Estimates, from a fitted model

Columns: ML-estimated bandgap [electron volts]; ML-estimated highest Raman-active frequency [meV]; ML-estimated atomic volume [Å³]
NaDyC₂O₆: 6.06, 186, 11.7
BaNiW₃O₈: 1.10, 94.8, 12.0
PdSe0.96I0.04: 0.51, 28.6, 19.3
BaHf0.1Ti0.9N2: 1.62, 100, 16.3
Cu0.209Au0.011Sb2Se3: 0.91, 27.5, 27
CaSbBrO₂: 3.59, 78.1, 19.6
Li₀.₀₅CrAg₁.₉₅O₄: 1.78, 114, 14.0
Sr₀.₉₅Ba₀.₀₅O: 5.49, 37.4, 17.3
YWO3: 0.68, 81.2, 12.2
Zr₀.₉Rh₀.₁S₃: 1.63, 63.6, 21
MgTl₂Se₄ (Pnma, #62): 1.10, 34.6, 27
TlPbF0.3Cl2.7: 3.50, 29.0, 28
Ce₂ZnTe₅Cl₂O₁₃ (P2₁/c, #14): 3.19, 97.2, 16.9
Zn0.25Cd0.75Te: 1.63, 21.3, 32
Ga4C3: 1.57, 92.5, 12.7
PbTe₀.₅Se₀.₃₂₂O₀.₀₂₈S₀.₁₅: 0.36, 11.1, 30